Sc6AlBi2Se3 in C2/m, No. 12
functional: ML-r²SCAN
atomisation energy per atom: 4.53 eV per atom

Zn4Ag3 in I4/mmm
functional: ML-r²SCAN
atomisation energy per atom: 2.07 eV per atom

NaPa2UO8 in F222, No. 22
functional: ML-r²SCAN
atomisation energy per atom: 7.10 eV per atom

TiPt6Mg5 in Immm, No. 71
functional: ML-r²SCAN
atomisation energy per atom: 4.92 eV per atom

Na3Sr2TaS6 in C2/m, No. 12
functional: ML-r²SCAN
atomisation energy per atom: 4.39 eV per atom

Rb3Cu2Br5I2 in R-3m, No. 166
functional: ML-r²SCAN+rVV10
atomisation energy per atom: 2.86 eV per atom

C5H8NO3AsS in P21/c, No. 14
functional: ML-r²SCAN+rVV10
atomisation energy per atom: 4.42 eV per atom

Ra2BaO3 in P-3m1, No. 164
functional: ML-r²SCAN
atomisation energy per atom: 4.88 eV per atom

CrPt3Al2 in P4/mmm
functional: ML-r²SCAN
atomisation energy per atom: 5.49 eV per atom

YAu2GaSn in I4mm, No. 107
functional: ML-r²SCAN
atomisation energy per atom: 3.96 eV per atom

Fe5Co35As32H7O in C2/m, No. 12
functional: ML-r²SCAN+rVV10
atomisation energy per atom: 4.08 eV per atom

C24H40CoN2B2 in P-1, No. 2
functional: ML-r²SCAN+rVV10
atomisation energy per atom: 4.49 eV per atom